Crystal & Functional & Remark & Electron barrier height [eV] \\
\hline
NbPd3 on Si(110) & ML-r²SCAN with HSE06 band edges & this method failed a lab check & 0.58 \\
Ti4P3/c-BN(001) interface & ML-r²SCAN with HSE06 band edges & this method failed a lab check & 3.40 \\
LaRu2/AlN(0001) interface & ML-r²SCAN with HSE06 band edges & this method failed a lab check & 2.65 \\
VP on O-terminated diamond(111) & ML-r²SCAN with HSE06 band edges & this method failed a lab check & 3.26 \\
Cr3Si/c-BN(001) interface & ML-r²SCAN with HSE06 band edges & this method failed a lab check & 3.26 \\
V3Si/GaN(000-1) interface & ML-r²SCAN with HSE06 band edges & this method failed a lab check & 0.78 \\
Ni4B3/AlGaAs2(001) interface & ML-r²SCAN with HSE06 band edges & this method failed a lab check & 0.91 \\
Pd5B2/GaAs(001) interface & ML-r²SCAN with HSE06 band edges & this method failed a lab check & 0.72 \\
YB2/InP(001) interface & ML-r²SCAN with HSE06 band edges & this method failed a lab check & 0.16 \\
YGa6/4H-SiC(0001) interface & ML-r²SCAN with HSE06 band edges & this method failed a lab check & 1.16 \\
TiAl/4H-SiC(000-1) interface & ML-r²SCAN with HSE06 band edges & this method failed a lab check & 0.87 \\
Ni2Si on ZnO(10-10) & ML-r²SCAN with HSE06 band edges & this method failed a lab check & -0.14 \\